Provenance: each value below was estimated by a machine-learned model emulating the named method, and none was calculated or measured. Some random noise has been added.

With ML-estimated r2SCAN, the relaxed film-substrate work of separation for a film of Os(0001) on Fe2P-type Pd2Si(11-21) with a sheet density of 7.5e14 Cr atoms per cm² at the interface (remark: not checked against measurements) is 3.15 J/m2.
Here the relaxed separation work for a film of TiN(001) on Ta-ended Ta2AlC(0001) (211 MAX structure) with 13.3 atoms of H per square nanometre at the interface (remark: not checked against measurements) is given by ML-estimated r2SCAN as 0.49 J/m2.
Based on ML-estimated r2SCAN, the relaxed work of separation (impurity left on the energetically preferred surface) for Y(0001) on ZrO2(001) (tetragonal zirconia structure) with 1.3e15 S atoms per square centimetre where the two meet (remark: not checked against measurements) is estimated at 1.1 J/m².
Within the ML-estimated r2SCAN+rVV10 approximation, the relaxed separation energy per unit area for TaN-ended ε-Fe2N-type Ta2N(-12-11) coated with In(101), with 8.8e14 atoms/cm² of Cl at the boundary (remark: this method has passed no lab check, and failed one on pairs that react) takes the value 0.48 J/m².
With exchange and correlation described by ML-estimated r2SCAN+rVV10, the work of separation (relaxed separated slabs minus the joined interface, per unit area, with the impurity on its preferred side) for Ga-ended Ti2GaC(0001) (211 MAX structure) covered first with 10.6 atoms/nm² of F and then with Pt(111) (remark: this method has passed no lab check, and failed one on pairs that react) is 2.0 J/m2.
Evaluating the interfacial work of separation (both surfaces relaxed, impurity retained by the one that binds it more strongly) for matlockite-type LaOBr(001) covered first with H at a coverage of 0.17 ML and then with Cd(0001) (remark: not checked against measurements) with ML-estimated r2SCAN gives 0.2 J/m².
The predicted film-substrate work of separation (including relaxation, with the impurity remaining on the surface where it is more stable) for the Ni(111)/N-ended ε-Fe2N-type Ta2N(11-21) boundary decorated with Al at a coverage of 1/4 ML (remark: not checked against measurements), using ML-estimated r2SCAN, is 2.3 J/m².
